# Properties predicted by machine learning for materials that may not exist (not simulated directly)

TbTe(100)/trigonal SiO₂(101̄1) interface, coincidence cell 2 / ML-r2SCAN+rVV10 / interface dipole potential: -2.7 eV
AuTlLu₄S₇ (P1̄, no. 2) / ML-r2SCAN+rVV10 / cohesive energy: 5.4 eV atom⁻¹
AlRhCa₂ (P2₁/m, no. 11) / ML-r2SCAN / wavelength of the reflectance dip: 527 nm
glassy Al₀.₅₃Pb₀.₄₃Y₀.₀₄O₁.₂₉ / ML-r2SCAN with HSE06's shift (remark: a learned potential made the glass; this method failed a lab check) / n at 633 nm: 2.04